Values estimated by a neural network for possibly hypothetical materials (not first-principles results):

When InMo(AsO₄)₃(111) [C2] is calculated with ML-DFT (r2SCAN), the IP is 7.92 eV. We ran ML-DFT (r2SCAN) on Pt₂Au₂Al [P4/mbm] and found that its compression modulus is 184 GPa. When amorphous SnO₂–ZnO–Ga₂O₃ (77.5 mol% SnO₂, 17.8 mol% ZnO, 4.7 mol% Ga₂O₃) is calculated with ML-r²SCAN+rVV10 (remark: a learned potential made the glass), the Young's modulus E is 125 GPa. We ran ML-r²SCAN+rVV10 with HSE06 band edges on a F substitutional on O (F_O) in vanadium(V) oxide (V₂O₅) [Pmmn] (in the growth that favours it most) (remark: further charges may be stable) and found that its defect formation enthalpy with the Fermi energy at midgap is -0.51 eV. We ran ML-r²SCAN with hybrid band edges on the a-Ta₀.₉Pr₀.₁O₂.₄/monolayer WS₂ interface (remark: a learned potential made the glass; this method failed a lab check; 4f levels left out) and found that its band offset CBM(Ta₀.₉Pr₀.₁O₂.₄) − CBM(WS₂) is 0.85 eV. When Sr2In3Cu3Sb2Pd4 [P4/mmm] is calculated with ML-DFT (r2SCAN), the elastic shear modulus is 27.2 GPa. When BiFe₂ [P6₃/mmc] is calculated with ML-DFT (r2SCAN), the ρ(300 K) is 41.7 μΩ-cm. We ran ML-r²SCAN and r²SCAN+rVV10 on TiF4 [P-1] and found that its ε(0) is 6.18. We ran ML-r²SCAN+rVV10 on TlPHSe₃ [C2/m] and found that its me* is 0.37 m_0. When Ba6Zn4Sn5O20 [P4122] is calculated with ML-hybrid DFT (HSE06), the high-frequency dielectric constant ε∞ is 3.89. We ran ML-hybrid DFT (HSE06) on a Ti substitutional on Sc (Ti_Sc) in scandium oxychloride (ScOCl) [Pmmn] (remark: further charges may be stable) and found that its acceptor level (0/−) above Ev is 5.16 eV. We ran ML-r²SCAN+rVV10 on monolayer SnSe supported on Ti₃C₂Cl₂ and found that its unrelaxed interfacial cleavage energy is 0.28 J/m2. When Pt (110) deposited on Mg₃Sb₂ (101̄1) is calculated with ML-r²SCAN+rVV10 with HSE06 band edges (remark: this method failed a lab check), the Ec − EF at the interface is 0.22 eV. When Sb2Te3 [R-3m] is calculated with ML-hybrid DFT (HSE06), the predicted energy band gap is 0.36 eV. We ran ML-r²SCAN+rVV10 with HSE06 band edges on TcP₃ (100) with a tetragonal HfO₂ (100) overlayer and found that its band offset VBM(HfO₂) − VBM(TcP₃) is -3.35 eV. When KBaAuF6 [R32] is calculated with ML-r²SCAN+U, the elastic shear modulus is 12.0 GPa. When the β-Ga₁.₇₅In₀.₂₅O₃/β-AlGaO₃ interface, (001) orientation, at the in-plane lattice constant of β-Al₀.₇₅Ga₁.₂₅O₃ is calculated with an ML model of a dielectric-dependent hybrid + SOC (remark: this method failed a lab check), the band offset VBM(β-In₀.₂₅Ga₁.₇₅O₃) − VBM(β-AlGaO₃) is 0.18 eV. When the (111) surface of NaSe [Fm-3m] is calculated with ML-DFT (r2SCAN), the surface formation energy is 0.28 J/m2. When Sc7Fe3B8 [P6/mmm] is calculated with ML-DFT (r2SCAN), the elastic shear modulus is 93 GPa. When GeIr4S8 [F-43m] is calculated with ML-r²SCAN+rVV10, the predicted energy band gap is 0.31 eV. We ran ML-r²SCAN with HSE06 band edges on TiCu on an O-terminated diamond (001) substrate (remark: this method failed a lab check) and found that its Ec − EF at the interface is 2.92 eV. We ran ML-DFT (r2SCAN) on VCo₂Ir₃ [Cmmm] and found that its ωp is 4.15 eV. We ran ML-DFT (r2SCAN) on an amorphous SiO₂/HfO₂ gate stack with 75% Cs–25% Ce oxide dipole layer (remark: a learned potential made the glass; this method failed a lab check; the HfO2 is largely crystalline) and found that its shift in threshold voltage is -1.641 V. We ran ML-r²SCAN+rVV10 with HSE06 band edges on monolayer MoSSe (Se side down) on Cd(0001) (remark: this method failed a lab check) and found that its Ec − EF at the interface is 0.49 eV.